# Values estimated by a neural network for real and hypothetical materials

| formula | space group | system | theory | remark | result |
|---|---|---|---|---|---|
| MnPdZn₂ | I4/mmm | - | ML-DFT (r2SCAN) | - | unscreened plasma frequency 5.4 eV |
| RaAgH₅C₇N₃ | P1̄ | - | ML-r2SCAN+rVV10 | - | ΔHf -0.1 eV atom⁻¹ |
| Zn₃O₂Te | Cmc2₁ | - | ML-r2SCAN+rVV10 | - | estimated bandgap energy 1.0 eV |
| a-Si₂₄.₆P₄.₇Al₄O₆₆.₈ | - | - | ML-r2SCAN+rVV10 | a learned potential made the glass | Young's modulus (Y) 66 GPa |
| Al3BC3 | P63/mmc | - | ML-DFT (r2SCAN) | without LO-TO splitting | highest-frequency Γ mode without LO–TO splitting 1733 cm^-1 |
| TlSrSb₃Si₂O₁₃ | P3̄1m | temperature: 300 | ML-DFT (r2SCAN) | - | lattice contribution to the thermal conductivity at 300 K (directional average, single isotope per element, r2SCAN + BTE) 7 W/m·K |
| In₀.₁₈₇₅Al₀.₁₂₅Ga₀.₆₈₇₅As₀.₆₂₅P₀.₃₇₅/ZnS heterojunction on GaAs(001) | - | - | ML-HSE06 with spin–orbit coupling | this method failed a lab check | valence band offset of In₀.₁₈₇₅Al₀.₁₂₅Ga₀.₆₈₇₅As₀.₆₂₅P₀.₃₇₅ with respect to ZnS 1.2 eV |
| In₃SbS₆ | P2₁/m | - | ML-r2SCAN+rVV10 | - | bulk elastic modulus 39 GPa |
| amorphous iron-tungsten alloy (84 at.% Fe and 16 at.% W) | - | - | ML-DFT (r2SCAN) | a learned potential made the glass; the modulus is about 15% above a fully relaxed glass's | Young's modulus (Y) 160 GPa |
| V2WCr6 | R-3 | (0001) surface | ML-DFT (r2SCAN) | - | surface energy per unit area 3.0 J/m^2 |
| In₀.₁₂₅Al₀.₁₈₇₅Ga₀.₆₈₇₅As₀.₅₆₂₅P₀.₄₃₇₅/Sn₀.₀₉₃₇₅Ge₀.₉₀₆₂₅ heterojunction on GaAs(001) | - | - | ML-HSE06 with spin–orbit coupling | this method failed a lab check | conduction band offset of Ge₀.₉₀₆₂₅Sn₀.₀₉₃₇₅ with respect to In₀.₁₂₅Al₀.₁₈₇₅Ga₀.₆₈₇₅As₀.₅₆₂₅P₀.₄₃₇₅ -0.3 eV |
| a-Sc₀.₉Si₀.₁O₁.₅₅/InP insulator-semiconductor interface | - | - | ML-r2SCAN with hybrid band edges, after melting in r2SCAN | this method failed a lab check | conduction band offset of Sc₀.₉Si₀.₁O₁.₅₅ with respect to InP 2.8 eV |
| RbLiSi2O5 | P21 | at 300 K | ML-DFT (r2SCAN) | - | lattice contribution to thermal conductivity in the isotopically pure limit 2.0 W/m·K |
| Ni₂SnSe₂S (112̄2) surface | P3̄ | - | ML-r2SCAN+rVV10 | - | surface energy per unit area 0.6 J/m^2 |
| AgYSe2 | R-3m | - | ML-DFT (r2SCAN) | without LO-TO splitting | highest-frequency Γ mode without LO–TO splitting 195 cm^-1 |
| KNdMnWO₆ | P2₁ | - | ML-hybrid DFT (HSE06) | 4f levels left out | estimated bandgap energy 3.4 eV |
| Pnma Ni2Si(001) on R-3c InF3(01-12) | - | - | ML-r2SCAN+rVV10 with HSE06 band edges | this method failed a lab check | φBn 0.9 eV |
| CrHfTaO₆ | P4₂nm | calculated at 300 K | ML-r2SCAN+U | - | lattice contribution to thermal conductivity in the isotopically pure limit 11 W/m·K |
| amorphous nickel-lanthanum-silicon alloy (54 at.% Ni, 21 at.% La and 25 at.% Si) | - | - | ML-DFT (r2SCAN) | a learned potential made the glass; the modulus is about 15% above a fully relaxed glass's | Young's modulus (Y) 80 GPa |
| amorphous cobalt-boron-phosphorus (47 at.% Co, 44 at.% B and 9 at.% P) | - | - | ML-DFT (r2SCAN) | a learned potential made the glass; the modulus is about 15% above a fully relaxed glass's | Young's modulus (Y) 212 GPa |
| Pm₂Be₆In₄O₁₅ | P31m | - | ML-DFT (r2SCAN) | - | hole mass 3 m_0 |
| Pt₂NiGa (111) surface | P4/mmm | - | ML-DFT (r2SCAN) | - | electron work function 5.0 eV |
| Zn₂P₂Te₆ (010) surface | C2/m | from the bulk band edges | ML-r2SCAN+rVV10 | - | ionization energy 5.2 eV |
| CaMg₄Cu₂ | P4₂/mnm | - | ML-DFT (r2SCAN) | - | unscreened plasma frequency 5.3 eV |
| Mg₁₄CuPtO₁₆ | Pmmm | - | ML-r2SCAN+U | - | shear modulus 114 GPa |
| CuIr4 | R-3m | - | ML-DFT (r2SCAN) | - | shear modulus 177 GPa |
| Sn2TiO6 | Pbcn | - | ML-DFT (r2SCAN) | without LO-TO splitting | highest-frequency Γ mode without LO–TO splitting 786 cm^-1 |
| Sm₃Ti₃O₈Se₂ | P2₁/m | - | ML-r2SCAN+U | - | electron effective mass m* 2.5 m_0 |
| Si2O(SO4)2·8H2O | P-1 | - | ML-r2SCAN+U+rVV10 | - | ΔHf -1.4 eV atom⁻¹ |
| VAs₂O₇ | Fdd2 | - | ML-hybrid DFT (HSE06) | - | estimated bandgap energy 4.0 eV |
| Sc₇MoN₈ (101) surface | P4/mmm | - | ML-RPBE | - | energy of adsorption of OH (GGA-RPBE) -1.0 eV |
| TiSi₃/a-ZrO₂ interface, with 4.5 interfacial O atoms per nm² | - | - | ML-DFT (r2SCAN) | a learned potential made the glass; this method failed a lab check | effective metal work function 3.9 eV |